Predictions of a model fitted to DFT (not first-principles results).

junction between Ge₀.₄₆₈₇₅Si₀.₅₃₁₂₅ and Ge₀.₅Si₀.₅, coherently strained to (110)-oriented Si₀.₂₈₁₂₅Ge₀.₇₁₈₇₅
functional: ML-HSE06 + spin-orbit coupling
remark: this method failed a lab check
conduction-band offset (Si₀.₅Ge₀.₅ minus Si₀.₅₃₁₂₅Ge₀.₄₆₈₇₅): 0.0 eV

CsZn₂HAs₂O₈ (#64)
functional: ML-HSE06 hybrid DFT
electronic dielectric constant: 2.6

amorphous Al46Mg30Ta18Si6 oxide
functional: ML-r2SCAN with HSE06's shift
remark: a learned potential made the glass; this method failed a lab check
predicted optical band gap Eg from the Tauc plot: 5.3 eV

LaOsSe₄ (#36)
functional: ML-HSE06 hybrid DFT
predicted band-gap energy: 0.3 eV